Surrogate-model predictions

h-BN (space group P63/mmc), nearest-neighbor pair of Sr replacing a B atom and a F atom occupying a N site | surrogate HSE06 | binding energy with the Fermi level at the valence band's top 2.01 eV
ZrO2, Cr_int in the +3 charge state, tetragonal | surrogate HSE06 | activation energy for migration 2.23 eV